Calculated results with some random noise added

Formula, Space group, System, Method, Remark, Result
A-type lanthanum(III) oxide, -, N-N pair (N_{O}–N_{O}), approximate HSE06 hybrid DFT, a level of N_O–N_O may be missing, Eb (positive if bound) for N_{O}[−] + N_{O}[−] -> (N_{O}–N_{O})[2−] -0.06 eV
ferroelectric orthorhombic hafnium dioxide, -, C-vacancy pair (C_{O}–Va_{O}), approximate HSE06 hybrid DFT, the host may rearrange around C_O–v_O(+8); C_O–v_O(+8) may not be converged; the host may rearrange around C_O–v_O(+6); C_O–v_O(+6) may not be converged, (8+/6+) level relative to the valence band maximum 1.34 eV
wurtzite gallium mononitride, -, "Va_{N}-mediated F_{N} diffusion, charge state +3", approximate r2SCAN meta-GGA, "The guest and the vacancy have formal charges of one sign, so they may repel, and be kept together only by the definition", 2D migration barrier in the (0 0 1) plane 3.24 eV
ordered Hf0.5Zr0.5O2, No. 7, "Ga-W pair (Ga_{Hf}–W_{Hf}), ordered alloy", approximate HSE06 hybrid DFT, a level of Ga_Hf–W_Hf may be missing, Eb (positive if bound) for neutral pair from neutral constituents 2.87 eV